Values estimated by a neural network for known or invented materials:

Sr2Cr2OSe2F2 (I4/mmm) by ML-r2SCAN+U and HSE06 → high-frequency relative permittivity 4.72
CsVH2Cl8 (P-1) by ML-r2SCAN+rVV10 → average electron effective mass 5.6 m_e